Surrogate-model predictions

Calculations on silver chloride (100) on RbLuO2 (0001) with estimated r2SCAN+rVV10 yield a work of separation W_sep of 0.45 J m⁻².